Values estimated by a neural network for materials that may not exist (not simulated directly).

Compound  Symmetry  Case  Method  γ$_{surf}$ [J m-2]
HfTaInC  P63mc  (10-10) surface  ML-DFT (r2SCAN)  1.85
BaSrGa4O8  Imm2  (010) surface  ML-DFT (r2SCAN)  1.26